Machine-learning estimates, not calculations

| Crystal | Theory | Remark | Work of separation [J/m²] |
|---|---|---|---|
| Pnma IrGe(011)/P6/mmm LaZn5(10-10) junction | ML-estimated r2SCAN+rVV10 | - | 3.03 |
| Fm-3m PtIn2(110)/P4mm BaTiO3(110) junction | ML-estimated r2SCAN+rVV10 | this method failed a lab check: work of separation | 0.82 |
| Tl(0001) on YB6(111) (calcium hexaboride structure) | ML-estimated r2SCAN+rVV10 | this method has passed no lab check, and failed one on pairs that react | 0.74 |
| P-3m1 ZrTe2(0001)/R-3 CrCl3(0001) junction | ML-estimated r2SCAN+rVV10 | this method failed a lab check: work of separation | 0.22 |
| P42/mnm TaO2(100) on Cmc21 Ca3Ti2O7(110) | ML-estimated r2SCAN+rVV10 | this method failed a lab check: work of separation | 1.16 |
| P63mc BeO(11-20)/Fm-3m Na2Se(110) junction | ML-estimated r2SCAN+rVV10 | - | 0.36 |
| Fd-3m MgCu2(110)/F-43m BAs(110) junction | ML-estimated r2SCAN+rVV10 | this method failed a lab check: work of separation | 2.16 |
| NiAl(110) on a CaWO4(001) substrate | ML-estimated r2SCAN+rVV10 | this method failed a lab check: a work of adhesion's change between two substrates | 0.48 |
| F-43m InSb(110) on Pnma GeSe(001) | ML-estimated r2SCAN+rVV10 | - | 0.32 |
| Pnma GdScO3(110)/P42/m La2Pd2O5(110) junction | ML-estimated r2SCAN+rVV10 | - | 1.71 |
| P21/m Nb2Se3(10-1)/Cmcm Sr2Ta2O7(010) junction | ML-estimated r2SCAN+rVV10 | this method failed a lab check: work of separation | 0.34 |
| Fm-3m PtIn2(111)/I4/mcm Zr2Ni(110) junction | ML-estimated r2SCAN+rVV10 | - | 2.76 |